Machine-learning estimates, not calculations

## Al3Sc(111) on TiB(210)
ML-estimated r²SCAN+rVV10 results
remark: this method has passed no lab check, and failed one on pairs that react
work of separation: 3.42 J/m²

## ZrGe(010)/RuAl(110)
ML-estimated r²SCAN+rVV10 results
work of separation: 3.72 J/m²

## NiSb(10-11)/SrSe(100)
ML-estimated r²SCAN+rVV10 results
remark: this method failed a lab check: work of separation
work of separation: 0.95 J/m²

## SrHCl(001)/LiI(100)
ML-estimated r²SCAN+rVV10 results
work of separation: 0.59 J/m²

## YAg(100)/TiSi(110)
ML-estimated r²SCAN+rVV10 results
work of separation: 2.83 J/m²

## CuAl2(110)/ScAlN2(010) [wurtzite (10-10)]
ML-estimated r²SCAN+rVV10 results
remark: this method failed a lab check: work of separation
work of separation: 1.99 J/m²

## Mo(111)/Ge(111)
ML-estimated r²SCAN+rVV10 results
remark: this method failed a lab check: work of separation
work of separation: 3.44 J/m²

## Pm-3n Nb3Ge(100) on Fm-3m KF(100)
ML-estimated r²SCAN+rVV10 results
remark: this method failed a lab check: work of separation
work of separation: 0.79 J/m²

## K(110) on BaSO4(100)
ML-estimated r²SCAN+rVV10 results
remark: this method failed a lab check: a work of adhesion's change between two substrates
work of separation: 0.79 J/m²

## FeAs2(101)/orthorhombic BaTiO3(100)
ML-estimated r²SCAN+rVV10 results
work of separation: 1.23 J/m²

## Fm-3m PbS(100) on I4/mmm Rb2CaH4(001)
ML-estimated r²SCAN+rVV10 results
work of separation: 0.26 J/m²

## La(111) on BaO-terminated BaZrO3(001)
ML-estimated r²SCAN+rVV10 results
remark: this method failed a lab check: a work of adhesion's change between two substrates
work of separation: 1.09 J/m²

## Ir3Si(110)/ZrSi(001)
ML-estimated r²SCAN+rVV10 results
work of separation: 5.21 J/m²

## Fm-3m Co2MnGe(111) on P63/mmc Dy(0001)
ML-estimated r²SCAN+rVV10 results
work of separation: 3.72 J/m²

## HfN(100)/Sb(0001)
ML-estimated r²SCAN+rVV10 results
work of separation: 1.07 J/m²

## Co2Si(001)/HfTe3(001)
ML-estimated r²SCAN+rVV10 results
work of separation: 1.34 J/m²

## TaC(100)/PaAs2(001)
ML-estimated r²SCAN+rVV10 results
work of separation: 1.08 J/m²

## NbGa3(001)/Cu2MgSiS4(010)
ML-estimated r²SCAN+rVV10 results
remark: this method failed a lab check: work of separation
work of separation: 1.14 J/m²

## VIr3(111)/CaSc2O4(100)
ML-estimated r²SCAN+rVV10 results
remark: this method failed a lab check: work of separation
work of separation: 0.94 J/m²

## P-4m2 InGaSb2(001) [zincblende (100)] on Fm-3m CsF(100)
ML-estimated r²SCAN+rVV10 results
work of separation: 0.35 J/m²

## Ta2Ni(110)/SnWO4(010)
ML-estimated r²SCAN+rVV10 results
remark: this method failed a lab check: work of separation
work of separation: 2.48 J/m²

## Fm-3m ThN(100) on Fm-3m CoSi2(110)
ML-estimated r²SCAN+rVV10 results
work of separation: 2.7 J/m²

## Pm-3n Nb3Sn(111) on P-3m1 Co2AlSi2(0001)
ML-estimated r²SCAN+rVV10 results
work of separation: 3.87 J/m²

## Mo3Ge(100)/CaSO4(010)
ML-estimated r²SCAN+rVV10 results
remark: this method failed a lab check: work of separation
work of separation: 0.71 J/m²

## NiTe2(0001)/BaO(100)
ML-estimated r²SCAN+rVV10 results
remark: this method failed a lab check: work of separation
work of separation: 0.41 J/m²

## MnO(100)/SrS2(001)
ML-estimated r²SCAN+rVV10 results
work of separation: 0.71 J/m²

## Cmcm Nb2B3(010) on Pnma TiSi(001)
ML-estimated r²SCAN+rVV10 results
work of separation: 3.76 J/m²

## LaCd(110)/CoSi2(110)
ML-estimated r²SCAN+rVV10 results
work of separation: 3.22 J/m²

## NbRh3(110)/Al(111)
ML-estimated r²SCAN+rVV10 results
work of separation: 4.84 J/m²

## Pnnm RuAs2(010) on P63mc AlN(11-20)
ML-estimated r²SCAN+rVV10 results
work of separation: 1.53 J/m²

## BaZrO3(100)/Sr2In2O5(100)
ML-estimated r²SCAN+rVV10 results
work of separation: 1.76 J/m²

## CaMoO4(001)/cubic ZnS(110)
ML-estimated r²SCAN+rVV10 results
work of separation: 0.41 J/m²